# Machine-learning estimates for real and hypothetical materials (not first-principles results)

With ML-r²SCAN, we obtain for MgIn2Ge [P-43m] a single-crystal elastic constant C11 of 58 GPa. With ML-r²SCAN, we obtain for Sr3Sc [Pm-3m] a reflectivity (450 nm) of 53.2 %. With ML-r²SCAN, we obtain for Hf4Ta2Zn3Ga4Pt [Fm-3m] an interband contribution to ε_2 at 5 eV of 10.6. With ML-r²SCAN, we obtain for V6Ni16Ge7 [Fm-3m] an interband contribution to ε_2 at 1 eV of 45.3. With ML-r²SCAN, we obtain for La2Cu2Zn [Cmmm] an interband contribution to ε_2 at 0.75 eV of 60. With ML-r2SCAN+rVV10, we obtain for the sulvanite-type Cu3TaTe4 (100)/tetragonal InGaAs2 (112) [zincblende (110)] interface an interfacial dipole of -0.32 eV. Calculations on Y2VPd9 [P4/mmm] with ML-r²SCAN yield an atomization energy per atom of 4.84 eV atom⁻¹. With ML-r2SCAN+U+rVV10 shifted to the HSE06 gap, we obtain for Cs2Rb3Cu3Hg2Cl15 [Cm] a static refractive index n(0) of 1.82. With ML-r²SCAN, we obtain for HfTlP2HO8 [P21/m] an average phonon wavenumber of 560 cm^-1. Calculations on Cu2CdSiTe3S [Cm] with ML-r²SCAN yield a maximum longitudinal piezoelectric strain coefficient of 2.7 pC/N. With ML-HSE, we obtain for NaPbBiSe3 [P2_1/m] an estimated minimum vertical gap between the valence and conduction bands of 1.61 eV. With ML-r²SCAN, we obtain for TiAl4V6Te [P4/mmm] an interband contribution to ε_2 at 1.25 eV of 27.4. Calculations on LaYTi2Nb2O12 [Pc] with ML-r²SCAN yield an average LO phonon energy of 77.5 meV. Calculations on Na3NiO3 [P-1] with ML-r2SCAN+U yield a maximum integrated spin magnetization within an atomic sphere of 1.93 μB. Calculations on Y6In2N [P-3m1] with ML-r²SCAN yield an E_coh (SOC) of 4.58 eV atom⁻¹. With ML-r²SCAN, we obtain for Ba3Lu2ZnW2O13 [P2_1/m] (300 K) a lattice thermal conductivity (k_L) of 2.34 W/(m·K). Calculations on Pd5AgZn2 [Immm] with ML-r²SCAN yield an interband contribution to ε_2 at 5 eV of 5.05. With ML-r²SCAN, we obtain for CaTc3O9 [P2_1/m] a single-crystal elastic constant C33 of 146 GPa. Calculations on La2MgO4 [Cmce] with ML-r²SCAN yield a B of 136 GPa. With ML-r2SCAN+rVV10 shifted to the HSE06 gap, we obtain for Sc2S3 [P-31c] an estimated absorption onset relative to the band gap of 0.412 eV. Calculations on C12H15Ag7O2 [P2_1/m] with ML-r2SCAN+rVV10 shifted to the HSE06 gap yield a theoretical maximum power conversion efficiency of a 0.5 μm thick solar cell from direct absorption of 5.3 %. Calculations on SrCu2 [I4_1/amd] with ML-r²SCAN yield a wavelength of the reflectance dip of 545 nm. With ML-r²SCAN, we obtain for SrTi4ZnBW [Amm2] a speed of longitudinal sound waves of 4.97 km s⁻¹. With ML-r2SCAN+rVV10, we obtain for Im-3m Na(110) on Fm-3m GeTe(110) a d_min (film–substrate) of 2.97 Å. With ML-r2SCAN+U, we obtain for MgNi4O5 [P2_1/m] (300 K) a polycrystalline lattice thermal conductivity (100 nm grain size) of 11.0 W/(m·K). Calculations on LuNiSb [F-43m] with ML-r²SCAN yield an electron polaron binding energy of 6 meV. Calculations on RbSiH5 [Pca2_1] with ML-r2SCAN shifted to the HSE06 gap yield a n_c(589 nm) of 1.78. Calculations on CaRuSiSe5 [Pmmn] with ML-r²SCAN yield a single-crystal elastic constant C66 of 18.5 GPa. Calculations on Ta5Al2Sn [Fmmm] with ML-r²SCAN yield a volume-specific absorption cross-section σ_abs/V of a small sphere in H₂O (700–1350 nm) of 4.66 μm²/μm³. Calculations on CaAl4CdSn2As8 [P-1] with ML-r2SCAN+rVV10 shifted to the HSE06 gap yield a n at 589 nm of 3.81. With ML-r²SCAN, we obtain for NFeSi4 [Cmce] an energy of the lowest non-ferromagnetic order relative to the ferromagnetic state of -6 meV per magnetic atom. Calculations on RbScS2 [R-3m] with ML-r2SCAN+rVV10 yield an E of 85 GPa.